Q: What does ML-DFT (r2SCAN) give for monoclinic MgSnSi₂O₆ (C2/c, no. 15) (T = 300 K)?
A: The lattice contribution to thermal conductivity in the isotopically pure limit is 3.3 W/(m·K).

Q: What does ML-DFT (r2SCAN) give for triclinic Y₃Hf₂Sc₃O₁₆ (P1̄, no. 2) (T = 300 K)?
A: The lattice contribution to thermal conductivity in the isotopically pure limit is 4.7 W/(m·K).

Q: What does ML-r2SCAN+rVV10 give for monoclinic Cs₃GaAs₂ (P2₁/c, no. 14) (T = 300 K)?
A: The lattice contribution to thermal conductivity in the isotopically pure limit is 0.313 W/(m·K).

Task: estimate the ML-DFT (r2SCAN) result for orthorhombic K₁₀Na₄Sr₃Li₂Si₂₀ (Pbca, no. 61).
Answer: directionally averaged lattice thermal conductivity κl at 300 K for a monoisotopic composition (Peierls–Boltzmann equation, r2SCAN) 0.50 W/(m·K)